Machine-learning estimates, not calculations

HfO2 [P21/c], Cu migration by the interstitial mechanism, monoclinic, charge 0 | ML-r²SCAN | migration barrier: 1.99 eV
anatase titanium dioxide [I4_1/amd, no. 141], Ba–vacancy pair moving on the Ti sublattice, charge state -6 | ML-estimated r²SCAN | migration barrier: 2.31 eV